Task: estimate the ML-DFT-r2SCAN result for Y₂RuIn (P4/mmm, tetragonal).
Answer: room-temperature resistivity 17.6 μΩ·cm

Task: estimate the ML-DFT-r2SCAN result for La₄Ga₁₂Pt₃Au (P1, triclinic).
Answer: room-temperature resistivity 50 μΩ·cm

Q: What does ML-DFT-PBEsol give for La₆Ge₂BiSe₃ (C2/m, monoclinic)?
A: The room-temperature resistivity is 34.8 μΩ·cm.

Q: What does ML-DFT-r2SCAN give for SmAlPb (P3)?
A: The room-temperature resistivity is 61 μΩ·cm.

Task: estimate the ML-DFT-r2SCAN result for LaNiSb₂ (Cmcm, orthorhombic).
Answer: room-temperature resistivity 38.5 μΩ·cm

Q: What does ML-DFT-PBEsol give for K7NaTe (P-6m2)?
A: The room-temperature resistivity is 8.6 μΩ·cm.

Q: What does ML-DFT-r2SCAN give for In₆Co₃Ge₁₀ (P1̄, triclinic)?
A: The room-temperature resistivity is 83 μΩ·cm.

Task: estimate the ML-DFT-r2SCAN result for TbPdIn (P6̄2m, hexagonal).
Answer: room-temperature resistivity 55 μΩ·cm

Task: estimate the ML-DFT-PBEsol result for EuZn2In8Cu2 (C2/m).
Answer: room-temperature resistivity 23.2 μΩ·cm

Task: estimate the ML-DFT-r2SCAN result for Hf₂SnSiTe₂ (I4/mmm, tetragonal).
Answer: room-temperature resistivity 18.4 μΩ·cm

Task: estimate the ML-DFT-r2SCAN result for In₂BiTe (P3̄m1, trigonal).
Answer: room-temperature resistivity 61 μΩ·cm

Task: estimate the ML-DFT-r2SCAN result for Mg₂Cu₃Al (P6₃/mmc, hexagonal).
Answer: room-temperature resistivity 7.1 μΩ·cm

Q: What does ML-DFT-r2SCAN give for ScPt₂Sn (P6₃/mmc, hexagonal)?
A: The room-temperature resistivity is 18.8 μΩ·cm.

Task: estimate the ML-DFT-r2SCAN result for YMg₃Ti₄Co₉Pd₃ (P6₃/mmc, hexagonal).
Answer: room-temperature resistivity 59 μΩ·cm

Task: estimate the ML-DFT-PBEsol result for TiBe₈NbGe₂ (F4̄3m, cubic).
Answer: room-temperature resistivity 22.1 μΩ·cm

Q: What does ML-DFT-r2SCAN give for Cu₁₅Ti₂V₃S₂₀ (P4̄2m, tetragonal)?
A: The room-temperature resistivity is 69 μΩ·cm.

Q: What does ML-DFT-PBEsol give for ScMnZn₁₇ (R3m, rhombohedral)?
A: The room-temperature resistivity is 31.5 μΩ·cm.

Task: estimate the ML-DFT-PBEsol result for Fe₇Ge (R3̄c, rhombohedral).
Answer: room-temperature resistivity 25.7 μΩ·cm

Task: estimate the ML-DFT-PBEsol result for MoAlB4 (Pmmn).
Answer: room-temperature resistivity 14.5 μΩ·cm

Q: What does ML-DFT-r2SCAN give for LaYW₂C₃ (Cm, monoclinic)?
A: The room-temperature resistivity is 63 μΩ·cm.

Task: estimate the ML-DFT-r2SCAN result for Sc₄IrIn₃ (P4/mmm, tetragonal).
Answer: room-temperature resistivity 26.6 μΩ·cm

Q: What does ML-DFT-r2SCAN give for SrY3Zn2CuGe4 (Pnma)?
A: The room-temperature resistivity is 76 μΩ·cm.

Q: What does ML-DFT-r2SCAN give for Y₂Ga₂Ni₃Au₈ (R3̄, rhombohedral)?
A: The room-temperature resistivity is 33.8 μΩ·cm.

Q: What does ML-DFT-r2SCAN give for ZrRuZn4 (Cmcm)?
A: The room-temperature resistivity is 42.6 μΩ·cm.

Task: estimate the ML-DFT-r2SCAN result for Fe2Sn (P-3m1).
Answer: room-temperature resistivity 21.8 μΩ·cm

Q: What does ML-DFT-r2SCAN give for Ba₁₂PAu₆ (R3̄, rhombohedral)?
A: The room-temperature resistivity is 189 μΩ·cm.

Q: What does ML-DFT-r2SCAN give for La₄PbSb₂ (I4̄2d, tetragonal)?
A: The room-temperature resistivity is 176 μΩ·cm.

Q: What does ML-DFT-r2SCAN give for PbNb₆Te₈ (P3̄, trigonal)?
A: The room-temperature resistivity is 258 μΩ·cm.

Q: What does ML-DFT-PBEsol give for DyGaB₄ (Cmmm, orthorhombic)?
A: The room-temperature resistivity is 12.0 μΩ·cm.

Q: What does ML-DFT-r2SCAN give for Ba₂Mg₂Ga (C2/c, monoclinic)?
A: The room-temperature resistivity is 118 μΩ·cm.

Task: estimate the ML-DFT-r2SCAN result for Zr₇Ga₂NiPt₁₅ (P4mm, tetragonal).
Answer: room-temperature resistivity 20.4 μΩ·cm

Task: estimate the ML-DFT-r2SCAN result for Pu₂Cu₂Si₃ (Cmcm, orthorhombic).
Answer: room-temperature resistivity 90 μΩ·cm